Estimates from a network trained on simulations for possibly hypothetical materials (not calculations):

Crystal & Theory & Interface energy [J/m²] \\
\hline
film of SnP3 on c-BN (001) & ML-r²SCAN & 4.1 \\
Nb3Ir on H-terminated diamond(111) & ML-r²SCAN & 1.7 \\